Q: What does ML-r2SCAN meta-GGA give for a (112̄1) slab of ScZr₃ in No. 194?
A: The work function is 3.4 eV.

Task: estimate the ML-r2SCAN meta-GGA result for the point defect v_O⁰ in La₅V₃O₇S₆ in No. 59 (oxygen-rich environment).
Answer: defect formation energy 5.0 eV

Q: What does ML-r2SCAN meta-GGA give for amorphous SiO₂/HfO₂ with a dipole layer of P oxide (remark: a learned potential made the glass; this method failed a lab check; the HfO2 is largely crystalline)?
A: The threshold shift is -0.48 V.

Task: estimate the ML-HSE06 hybrid DFT result for Cu₂AsO₄ in No. 43.
Answer: energy of formation -0.9 eV per atom

Task: estimate the ML-HSE06 hybrid DFT result for Na₃AsS₃ in No. 15.
Answer: predicted band gap 3.1 eV

Q: What does ML-r²SCAN+D4 give for a (1 0 0) slab of ScZrRh in No. 63?
A: The work function is 3.6 eV.

Q: What does ML-r²SCAN+rVV10 give for Mn4Fe3RuO14 in P2/m?
A: The bulk modulus is 219 GPa.

Q: What does an ML model of the study of adsorption in HSE06+D4 (starting from r²SCAN's structures) give for the (001) surface of AlHf2O3 in P-1?
A: The adsorption energy of S by HSE06+D4 is -2.3 eV.

Q: What does ML-r2SCAN meta-GGA give for amorphous Zr₀.₄₇La₀.₃₁W₀.₂₂O₂.₀₆ (remark: a learned potential made the glass)?
A: The static dielectric constant is 21.

Q: What does ML-r2SCAN meta-GGA give for Ba₄Sc₁₂Si₃GeOs₈ in No. 129?
A: The shear modulus is 32 GPa.

Task: estimate the ML-r2SCAN meta-GGA result for a (1 0 0) slab of SrFeCr₄O₈ in No. 216.
Answer: surface energy 1.2 J/m²

Q: What does ML-r²SCAN, without spin-orbit coupling, over all directions give for KSrI₃ in No. 63?
A: The mean electron mass is 0.6 electron masses.

Task: estimate the ML-r2SCAN meta-GGA result for Hf₂Zr₂GeC₃ in No. 71.
Answer: resistivity at 300 K 22 μΩ cm

Q: What does ML-r²SCAN+rVV10 give for Cd(0001) on HfC(110) (rock salt structure) (remark: this method failed a lab check)?
A: The work of separation is 2.5 J/m².

Q: What does ML-r²SCAN+rVV10 give for amorphous Sn₀.₆In₀.₂₈Ga₀.₁₂Ox (remark: a learned potential made the glass)?
A: The Young's modulus is 123 GPa.

Task: estimate the ML-HSE06 + spin-orbit coupling result for the GaSb/In₀.₅₆₂₅Al₀.₄₃₇₅As₀.₀₆₂₅P₀.₉₃₇₅ interface, strained to Al₀.₁₂₅Ga₀.₈₇₅Sb (110) (remark: this method failed a lab check).
Answer: electron barrier from the first layer into the second -0.4 eV

Task: estimate the ML-r2SCAN meta-GGA result for amorphous Ga74Y26 oxynitride with 38% N (remark: a learned potential made the glass).
Answer: predicted gap with tail states 2.6 eV

Q: What does ML-r2SCAN meta-GGA give for a (2 1 1) slab of Hf₂TiAl in No. 51?
A: The work function is 4.0 eV.

Q: What does ML-HSE06 + spin-orbit coupling give for the Cd₀.₄₃₇₅Mg₀.₅₆₂₅S₀.₉₃₇₅Se₀.₀₆₂₅/In₀.₂₅Al₀.₇₅As₀.₇₅P₀.₂₅ interface, strained to In₀.₁₈₇₅Al₀.₁₈₇₅Ga₀.₆₂₅As (110) (remark: this method failed a lab check)?
A: The electron barrier from the first layer into the second is 0.4 eV.

Q: What does ML-r2SCAN meta-GGA give for Ba₂Ir₄GaSn₃ in No. 115?
A: The shear modulus is 35 GPa.

Q: What does ML-r2SCAN meta-GGA give for the Ga_Pd–Pd_Ga double antisite in Ga₆Mo₂Ir₄Pd in No. 20 (charge: 0)?
A: The energy to exchange two nearby atoms is 0.6 eV.

Q: What does ML-r²SCAN+rVV10 with HSE06 band edges give for the point defect Ptᵢ in Pt₃As₂S₈ in No. 12 (optimal growth conditions for forming the defect) (remark: further charges may be stable)?
A: The formation energy with Fermi level in mid gap is 1.8 eV.

Q: What does ML-r2SCAN meta-GGA give for P and Nb on each other's sites in ZrNb2P in Cmcm (charge: 0)?
A: The energy to exchange two nearby atoms is 3.6 eV.

Q: What does ML-r2SCAN meta-GGA give for Bi₂BeS₄ in No. 14?
A: The energy of formation is -0.6 eV per atom.

Q: What does ML-r2SCAN meta-GGA give for a (1 0 1) slab of Ge₄SbPTe₄ in No. 12?
A: The surface energy is 0.2 J/m².

Q: What does ML-r2SCAN meta-GGA give for Fe and Se on each other's sites in FeSe3 in Pm-3m (charge: 0)?
A: The energy to exchange two nearby atoms is 1.9 eV.

Task: estimate the ML-r²SCAN+rVV10 result for KZr₂N₃ in No. 139.
Answer: predicted band gap 1.6 eV

Q: What does ML-r2SCAN meta-GGA give for HfNiO in No. 63?
A: The bulk modulus is 170 GPa.

Task: estimate the ML model of the study of a defect (r²SCAN, against HSE06's band edges) result for the point defect Cr_Sc in Sc₂Se₃ in No. 70 (remark: further charges may be stable).
Answer: defect's formation energy in mid-gap, under the growth that favours it 0.2 eV

Task: estimate the ML-r2SCAN meta-GGA result for amorphous Al85Au15 oxide (remark: a learned potential made the glass).
Answer: static dielectric constant 10

Q: What does ML-r²SCAN+rVV10 give for amorphous Hf87Nb13 oxide (remark: a learned potential made the glass)?
A: The density is 8.8 g/cm³.

Q: What does ML-r2SCAN meta-GGA give for a (1 1 0) slab of IrNiSi in No. 107?
A: The work function is 5.1 eV.